Nb3W on amorphous ZrO2 | ML-r2SCAN (remark: a learned potential made the glass; this method failed a lab check) | EWF 3.9 eV
AlF3 (R-3c), Ge on Al's site | ML-HSE06 (remark: further charges may be stable) | (0/+) defect level above the top of the valence band 6.8 eV